| compound | symmetry | case | functional | remark | ionization potential [eV] |
|---|---|---|---|---|---|
| Si3As2Se3 | Cmc21 | (010) surface | ML-r2SCAN+rVV10 | - | 5.4 |
| CuNiO2 | C2/m | (100) surface | ML-r2SCAN+U | - | 5.3 |
| ordered NaIn0.75Ga2.25Sb2Se2(101) surface | Pmm2 | - | ML-r2SCAN | - | 4.8 |
| Mg2P2Sr(01-13) surface | P-3m1 | - | ML-r2SCAN | - | 4.0 |
| BiMoO4Cl | C2/m | (100) surface | ML-r2SCAN | - | 8.4 |
| FrLaO8Se2(10-10) surface | P-3 | - | ML-r2SCAN | - | 7.5 |
| AlCInLa4O20Ta4(001) surface | P-1 | - | ML-r2SCAN | - | 6.4 |
| Zn3AgWO6F | P21 | (001) surface | ML-r2SCAN | - | 6.6 |
| LiGa2NbN4 | I-4 | (110) surface | ML-r2SCAN | - | 5.1 |
| Si2Se | Cmcm | (010) surface | ML-r2SCAN | - | 4.8 |
| Ag4O12Zr5(0001) surface | P-3 | - | ML-r2SCAN+rVV10 | - | 5.5 |
| GaMgNdO4(121) surface | Pnma | - | ML-r2SCAN | 4f levels left out | 6.0 |